Machine-learning estimates, not calculations

Compound, Symmetry, Case, Theory, Remark, Result
SnO, P4/nmm, "H_int^-1, tetragonal", ML-predicted HSE06, -, diffusion barrier 0.55 eV
tetragonal SrTiO3, -, complex of Nb substituting for Ti and one Ga atom in place of a host Sr atom at nearest-neighbour separation, estimated HSE06, shallow levels aren't counted, +2/0 level relative to the VBM 3.15 eV
monoclinic HfO2, -, nearest-neighbor pair of a Mn_i interstitial and substitutional Sr on the Hf sublattice, estimated HSE06, -, binding energy for E_F pinned at the conduction band's bottom -0.14 eV
β-Si3N4, P63/m, complex of a single Zn atom replacing Si and substitutional K on the Si site at nearest-neighbour separation, ML-estimated HSE06, -, stabilization energy of the pair in K_Si(-1) + Zn_Si(-1) → K_Si–Zn_Si(-2) 0.68 eV